Approximate values: calculated results with some random noise added.

With approximate r²SCAN, the lowest total energy found for defects 4.41 Å apart minus that of the nearest pair in the +2 charge state for the As(Ge)–As(Ge) complex in rutile GeO2 is -0.10 eV.
The barrier height for electrons going from the substrate to the film that approximate r2SCAN+rVV10 with HSE06 band edges assigns to the CdZnTe2(100) [zincblende (110)]/MgSb2O6(100) interface is 1.59 eV.
With exchange and correlation described by approximate HSE06 (VASP, unrelaxed), the Φ_Bn shift for Al substituting for Si in plane 3 (site 1, 4 Si neighbors) at the a-Ti0.50Si0.50/Si interface, sample 14 is about 0.4 eV.
Density functional theory with approximate r²SCAN puts the solute-vacancy binding energy (positive = attractive) for titanium-vacancy-assisted migration of titanium-site silicon in hcp Ti at about 0.04 eV.
For migration of the indium interstitial in corundum Al2O3 (q=+3), the E_m (3D) expected from approximate HSE is about 3.15 eV.
The transition level ε(+3/+4) measured from the VBM that approximate HSE assigns to the F(O)–Mo(In) complex in c-In2O3 is about 1.06 eV.
Density functional theory with approximate r2SCAN with HSE06 band edges puts the electron barrier height for the Nb4N5/AlGaN2(0001) metal-semiconductor junction (remark: this method failed its lab check) at 1.83 eV.
At the approximate r²SCAN level, the dopant energy at the interface relative to that in bulk GaSb for InAs on (001) GaSb with Al substitution for Ga at the interface (0.66×10¹⁴ atoms/cm²) is -0.01 eV.
With exchange and correlation described by approximate r2SCAN (VASP, relaxed, k points: 4), the ΔE_seg (bulk reference) for the B-for-Si substitution in layer 2 of a-Ti0.50Si0.50/Si interface sample 16 (site 2, NN: 1 Ti + 3 Si) is -0.70 eV.
The approximate PBE0 value of the transition level ε(-1/0) measured from the VBM for the C(Si)–Vac(Si) complex in β-Si3N4 (P6_3/m) (remark: the host may rearrange around C_Si–v_Si(-1); C_Si–v_Si can rearrange into a lower defect) is about 2.17 eV.
For migration of the zirconium interstitial in θ-Al2O3 (q=+4) (remark: r2SCAN's barrier changed by +0.51 eV from the smaller supercell to the larger, so it may not be converged in the cell's size; In r2SCAN a form with the displaced host atom further from the guest, or the host further rearranged, lies up to 0.3 eV below the lowest compact form), the E_m along [0 1 0] expected from approximate HSE is 1.97 eV.
Property: E_m (3D); system: scandium-vacancy-assisted migration of scandium-site titanium in bixbyite Sc2O3 (q=-2); approximate HSE value: 3.11 eV.
We consider amorphous Al0.6Sc0.4O1.5 on InGaAs2 (remark: a learned potential made the glass; this method failed its lab check), for which the approximate r2SCAN with hybrid band edges barrier height for electrons going from the semiconductor to the insulator is 3.1 eV.
The approximate r²SCAN result for the migration barrier ΔE_m in all three dimensions (upper limit) of Br migration by the interstitial mechanism in GeO2 (P42/mnm, rutile, charge +1) is 1.15 eV.
